Estimates for ideal, clean interfaces

P4/nmm AcOCl(001) on F-43m InP(100) by surrogate r2SCAN+rVV10 -> work of separation 0.66 J/m²
P-3m1 Ag2F(10-10) on a Cmcm ZrGe2(010) substrate by surrogate r2SCAN+rVV10 -> work of separation 2.35 J/m²
P2_1/m ZrSe3(001) on an I4/mmm Sr3Ti2O7(001) substrate by surrogate r2SCAN+rVV10 -> work of separation 0.41 J/m²
I4/mcm Mo2B(001) on R-3m Bi(0001) by surrogate r2SCAN+rVV10 -> work of separation 1.99 J/m²
Pm-3m ScPt3(110) on F-43m CuBr(110) by surrogate r2SCAN+rVV10 (remark: this method failed a lab check: work of separation) -> work of separation 1.69 J/m²
P6_3/mmc Pt2B(10-10) on a P3_121 BaZnO2(0001) substrate by surrogate r2SCAN+rVV10 (remark: this method failed a lab check: work of separation) -> work of separation 1.85 J/m²
F-43m YPtSb(110) on a P4_2/mnm MnF2(100) substrate by surrogate r2SCAN+rVV10 -> work of separation 1.4 J/m²
Pm-3m ZrRh3(100) on a R-3m CuGaO2(01-12) substrate by surrogate r2SCAN+rVV10 (remark: this method failed a lab check: work of separation) -> work of separation 2.03 J/m²
Im-3m Ta(110) on R3m KBrO3(11-20) by surrogate r2SCAN+rVV10 (remark: this method failed a lab check: work of separation) -> work of separation 6.82 J/m²
Fd-3m YNi2(111) on Fm-3m NdSe(100) by surrogate r2SCAN+rVV10 -> work of separation 1.87 J/m²
Pmmn CuTe(001) on I4/m Ti4O5(101) by surrogate r2SCAN+rVV10 -> work of separation 2.13 J/m²
Y(0001)/baddeleyite-structured HfO2(111) interface by surrogate r2SCAN+rVV10 (remark: this method failed a lab check: a work of adhesion's change between two substrates) -> work of separation 1.96 J/m²
P2/c LuTaO4(010) on an I4/mmm Bi2O2Se(101) substrate by surrogate r2SCAN+rVV10 -> work of separation 0.37 J/m²
Pnma YCuS2(101) on P-3m1 Sm2O2Se(01-11) by surrogate r2SCAN+rVV10 -> work of separation 0.85 J/m²
Co(0001)/KBr(001) interface by surrogate r2SCAN+rVV10 (remark: this method failed a lab check: a work of adhesion's change between two substrates) -> work of separation 0.42 J/m²
C2/m TaSb2(20-1) on a Cmcm NiB(110) substrate by surrogate r2SCAN+rVV10 -> work of separation 2.05 J/m²
P6/mmm YB2(11-20) on R-3m KYS2(10-14) by surrogate r2SCAN+rVV10 (remark: this method failed a lab check: work of separation) -> work of separation 1.16 J/m²
P6/mmm ZrB2(0001) on a P-3m1 ZrS2(0001) substrate by surrogate r2SCAN+rVV10 (remark: this method failed a lab check: work of separation) -> work of separation 2.51 J/m²
Im-3m Li(100) on an I-42m V3S(110) substrate by surrogate r2SCAN+rVV10 -> work of separation 1.56 J/m²
P6_3/mmc Hf(10-11) on a Pm-3m Ti3InN(100) substrate by surrogate r2SCAN+rVV10 -> work of separation 4.13 J/m²
P63/mmc Ti2InN(0001) on Im-3m Nb(110) by surrogate r2SCAN+rVV10 -> work of separation 4.7 J/m²
Cmmm Nb5B6(010) on a Fm-3m Li3Sb(100) substrate by surrogate r2SCAN+rVV10 (remark: this method failed a lab check: work of separation) -> work of separation 1.86 J/m²
P6/mmm SrAg5(0001) on a Fm-3m K2PdCl6(111) substrate by surrogate r2SCAN+rVV10 (remark: this method failed a lab check: work of separation) -> work of separation 1.53 J/m²
Pm-3m K3OI(110) on an Ia-3 Ho2O3(110) substrate by surrogate r2SCAN+rVV10 -> work of separation 0.51 J/m²